Surrogate-model predictions

cubic YPt₃(111) on top of trigonal MgAl₂C₂(0001)
functional: surrogate r2SCAN+rVV10
remark: this method failed a lab check: work of separation
ideal work of separation (W_sep): 2.4 J m-2